Estimates for ideal, clean interfaces

formula, functional, remark, result
cubic FeCo (110) deposited on cubic Y₂C₃ (100), estimated r2SCAN+rVV10, -, work of separation (WoS) 2.63 J m-2
cubic Th₃P₄ (110) deposited on trigonal GeO₂ (101̄1), estimated r2SCAN+rVV10, -, work of separation (WoS) 2.22 J m-2
cubic NdCd (111) deposited on orthorhombic Sr₂PdO₃ (001), estimated r2SCAN+rVV10, this method failed a lab check: work of separation, work of separation (WoS) 1.39 J m-2
rhombohedral SrNiF₆ (101̄0) deposited on hexagonal GaN (0001)A, estimated r2SCAN+rVV10, -, work of separation (WoS) 1.52 J m-2
film of La (111) on Li₃PO₄ (010), estimated r2SCAN+rVV10, this method failed a lab check: a work of adhesion's change between two substrates, interfacial cleavage energy 0.77 J m-2
cubic AlP (110) deposited on SnSe (010) (Cmcm), estimated r2SCAN+rVV10, -, work of separation (WoS) 0.42 J m-2
cubic LaNi₂ (110) deposited on cubic Xe (110), estimated r2SCAN+rVV10, this method failed a lab check: work of separation, work of separation (WoS) 0.23 J m-2
Pm-3m TaIr3(111) on Pm-3m HfIr3(111), estimated r2SCAN+rVV10, -, work of separation (WoS) 6.52 J m-2
cubic VN (100) deposited on tetragonal V₅Si₃ (110), estimated r2SCAN+rVV10, -, work of separation (WoS) 3.07 J m-2
cubic HfMo₂ (110) deposited on TaN (101̄0) (P6̄m2), estimated r2SCAN+rVV10, -, work of separation (WoS) 3.85 J m-2
hexagonal WN (0001) deposited on cubic Co₂MnGe (110), estimated r2SCAN+rVV10, -, work of separation (WoS) 5.35 J m-2
orthorhombic Mo₂C (111) deposited on tetragonal NiF₂ (100), estimated r2SCAN+rVV10, this method failed a lab check: work of separation, work of separation (WoS) 1.04 J m-2
P21/c Ca3WO6(10-1) on Cmc21 Sr2Nb2O7(010), estimated r2SCAN+rVV10, -, work of separation (WoS) 1.1 J m-2
Pm-3m NiAl(110) on I-42d ZnSnAs2(100), estimated r2SCAN+rVV10, this method failed a lab check: work of separation, work of separation (WoS) 1.42 J m-2
monoclinic HfTe₃ (001) deposited on cubic HfC (100), estimated r2SCAN+rVV10, -, work of separation (WoS) 0.71 J m-2
cubic Ir₃Ge₇ (100) deposited on rhombohedral Ni₃Se₂ (101̄1), estimated r2SCAN+rVV10, -, work of separation (WoS) 1.69 J m-2
film of Ca (001) on MoN (0001), estimated r2SCAN+rVV10, "this method has passed no lab check, and failed one on pairs that react", interfacial cleavage energy 3.02 J m-2
Be(0001) on Mo5Si3(101) (W5Si3 structure), estimated r2SCAN+rVV10, "this method has passed no lab check, and failed one on pairs that react", interfacial cleavage energy 3.44 J m-2
cubic Nb₃Ge (100) deposited on tetragonal In (110), estimated r2SCAN+rVV10, -, work of separation (WoS) 2.71 J m-2
R3m NiS(11-20) on Pnna BiNbO4(010), estimated r2SCAN+rVV10, this method failed a lab check: work of separation, work of separation (WoS) 0.38 J m-2
cubic NbN (100) deposited on rhombohedral LaCuO₃ (112̄0), estimated r2SCAN+rVV10, -, work of separation (WoS) 4.44 J m-2
tetragonal FePd (101) deposited on orthorhombic Ca₂Ge (100), estimated r2SCAN+rVV10, this method failed a lab check: work of separation, work of separation (WoS) 1.87 J m-2
film of AgMg (110) on CaCO₃ (101̄4), estimated r2SCAN+rVV10, this method failed a lab check: a work of adhesion's change between two substrates, interfacial cleavage energy 0.73 J m-2
orthorhombic Pd₂B (010) deposited on tetragonal PdS (001), estimated r2SCAN+rVV10, this method failed a lab check: work of separation, work of separation (WoS) 2.22 J m-2